Estimates, from a fitted model

Columns: ML-estimated longitudinal sound velocity [m/s]; ML-estimated formation enthalpy [eV per atom]; ML-estimated shear modulus G [GPa]
HfTi2: 4566 -0.03 44.4
Mg2Si0.195Sb0.195Sn0.6Bi0.01: 5182 -0.30 34.9
Ti0.85Nb0.15FeCo0.25Sb (space group F-43m): 5588 -0.46 75
MoP2Se7: 2869 -0.27 12.8
NaY(CN2)2: 5830 -0.75 23.1
Sr3Al2Ge3O12: 6985 -2.90 81
Zn3Bi2: 2872 -0.02 15.1
LuNi0.9Co0.1Sb (space group F-43m): 4459 -0.89 62
ErGeOs4: 4679 -0.22 94
Pt0.4Nb0.6: 4974 -0.50 84
Sr3Cr2(GeO4)3: 6360 -2.59 67
Y0.1Pr0.9Cu1.25As2: 4400 -0.83 42.5
ErSbRu: 4377 -0.77 53
Al2(FeGe)3: 5936 -0.22 77
Mo2Rh: 5836 -0.06 96
Sr3Sc2(SiS4)3: 5135 -1.72 25.2
InPb4S8: 3147 -0.42 19.2
Ge0.2Sn0.8O: 3655 -1.48 27.5